Predictions of a model fitted to DFT for real and hypothetical materials:

With ML-r²SCAN+rVV10, we obtain for bilayer AlIO₃ (remark: this method failed a lab check) an energy per unit area required to separate the layers of 0.445 J/m².

Calculations on bilayer NbTe₂ with ML-r²SCAN+rVV10 (remark: this method failed a lab check) yield an energy per unit area required to separate the layers of 0.452 J/m².

Calculations on bilayer Nb₂CuS₄ with ML-r²SCAN+rVV10 (remark: this method failed a lab check) yield an energy per unit area required to separate the layers of 0.404 J/m².

Calculations on bilayer CoPtTe₄ with ML-r²SCAN+rVV10 (remark: this method failed a lab check) yield an energy per unit area required to separate the layers of 0.720 J/m².